{"compound": "Ba4SnN4", "space_group": "Cmmm", "method": "ML-DFT (r2SCAN)", "estimated minimum direct band gap with spin-orbit coupling [eV]": 0.90}
{"compound": "PaSmO₄", "space_group": "C2/c, no. 15", "method": "ML-DFT (r2SCAN)", "normal-incidence reflectance below the band gap": 0.138}
{"compound": "FeCdP", "space_group": "P-62m, no. 189", "method": "ML-DFT (r2SCAN)", "absorptive part of the interband relative permittivity at 1.25 eV": 26.2}
{"compound": "PrNb4Al3O4", "space_group": "P4/mmm", "method": "ML-DFT (r2SCAN)", "P-wave velocity VP [km/s]": 6.46}
{"compound": "Ba₂SF₈", "space_group": "C2/m, no. 12", "method": "ML-DFT (r2SCAN)", "pressure derivative of the band gap [meV/GPa]": 0}
{"compound": "Cd₂RbFr₂F₇", "space_group": "I4/mmm, no. 139", "method": "ML-DFT (r2SCAN)", "energy separation between the two highest valence bands [eV]": 0.000}
{"compound": "Ca2La4Bi3N2", "space_group": "I4/mmm", "method": "ML-r2SCAN+rVV10", "real permittivity ε′ at 633 nm": 12.4}
{"compound": "PdCs₃F₅", "space_group": "P4/mbm, no. 127", "method": "ML-r2SCAN+rVV10", "volume per atom [Å³ per atom]": 22.1}